ML estimates (not calculations):

With ML-DFT (r2SCAN), we obtain for Al3 Mg2 Ni4 Pd1 Y6 (R3m) a N(E_F) of 0.685 per eV per atom. With ML-DFT (r2SCAN), we obtain for As2 Ir2 Mn3 V1 (Aea2) a N(E_F) of 0.437 per eV per atom. Calculations on Al2 Cu3 Sr2 (C2/m) with ML-DFT (r2SCAN) yield a N(E_F) of 0.470 per eV per atom. With ML-DFT (r2SCAN), we obtain for Cr4 Hf1 Pd1 Zn2 (P4/mmm) a N(E_F) of 0.436 per eV per atom. With ML-DFT (r2SCAN), we obtain for Ac3 B1 Hf6 In3 Te5 (P4/mmm) a N(E_F) of 0.380 per eV per atom. Calculations on Ca5 Ga2 In2 (Cmce) with ML-DFT (r2SCAN) yield a N(E_F) of 0.671 per eV per atom. Calculations on Pt3 Rh11 V10 (C2/m) with ML-DFT (r2SCAN) yield a N(E_F) of 0.667 per eV per atom. Calculations on Ir1 Mn2 Rh1 Si2 Ti2 (P-4m2) with ML-DFT (r2SCAN) yield a N(E_F) of 0.0245 per eV per atom. Calculations on Al2 Ga2 Mg3 (Immm) with ML-DFT (r2SCAN) yield a N(E_F) of 0.340 per eV per atom. With ML-DFT (r2SCAN), we obtain for Cr4 N3 Ta2 Zn3 (C2/c) a N(E_F) of 0.257 per eV per atom. Calculations on CoSiTe4 (P21) with ML-r2SCAN+rVV10 yield a N(E_F) of 0.308 per eV per atom. Calculations on Li1 Sc3 Zn4 (P1) with ML-DFT (r2SCAN) yield a N(E_F) of 0.595 per eV per atom. Calculations on La2Zn6Ni7Sb2As2Ir2 (P1) with ML-DFT (r2SCAN) yield a N(E_F) of 0.461 per eV per atom. Calculations on Ga1 Ni5 Zr2 (Pbam) with ML-DFT (r2SCAN) yield a N(E_F) of 0.664 per eV per atom. Calculations on La5Ge3C (P63/mcm) with ML-DFT (r2SCAN) yield a N(E_F) of 0.92 per eV per atom. With ML-DFT (r2SCAN), we obtain for MnFe4Te2P (I4/mcm) a N(E_F) of 0.520 per eV per atom. Calculations on Ca2 In1 Sc1 (Amm2) with ML-DFT (r2SCAN) yield a N(E_F) of 0.508 per eV per atom. Calculations on Co3 Ga3 N2 P1 V3 (P-3m1) with ML-DFT (r2SCAN) yield a N(E_F) of 0.515 per eV per atom. With ML-DFT (r2SCAN), we obtain for YSc5NiPd6Ru (F-43m) a N(E_F) of 0.514 per eV per atom. With ML-r2SCAN+rVV10, we obtain for Mn2 Rh1 S6 (C2/m) a N(E_F) of 0.357 per eV per atom. Calculations on Ag8 In2 Zr1 (Immm) with ML-DFT (r2SCAN) yield a N(E_F) of 0.339 per eV per atom. With ML-r2SCAN+U, we obtain for Bi1 Cr2 Mn1 S8 (Cmmm) a N(E_F) of 0.278 per eV per atom. With ML-DFT (r2SCAN), we obtain for Sr3Ir7Zn2 (R-3m) a N(E_F) of 0.648 per eV per atom. With ML-r2SCAN+rVV10, we obtain for Mo1 Rh1 Te5 (Cmcm) a N(E_F) of 0.363 per eV per atom.